Machine-learning estimates, not calculations

Fm-3m Rh(100) on Fm-3m NaCl(100)
functional: estimated r²SCAN+rVV10
remark: this method failed a lab check: work of separation
work of separation W_sep: 0.63 J/m²

ErMg(110) [Pm-3m]/BAs(110) [F-43m] interface
functional: estimated r²SCAN+rVV10
remark: this method failed a lab check: work of separation
work of separation W_sep: 2.63 J/m²